{"formula": "NpNb3P3Se16", "sg": "P2_1/m", "xc": "ML-r2SCAN+rVV10", "bulk modulus B [GPa]": 25.2}